{"formula": "orthorhombic NaO8PrS2", "sg": "#52", "case": "at 300 K", "xc": "ML-r2SCAN meta-GGA", "anharmonic linewidth/frequency (heat-capacity-weighted, %)": 3.97}
{"formula": "Li4Mn3S8", "sg": "P63/m", "xc": "ML-r2SCAN, of the electrons alone, at long wavelengths", "optical birefringence": 0.944}
{"formula": "Tb6CeGa3Pd7Pb3", "sg": "Pm", "xc": "ML-r2SCAN meta-GGA", "wavelength of the dip in reflectivity [nm]": 448}
{"formula": "orthorhombic Pt3Se6Zn", "sg": "#65", "xc": "ML-r2SCAN meta-GGA", "polaron-renormalized electron effective mass [m_0]": 0.393}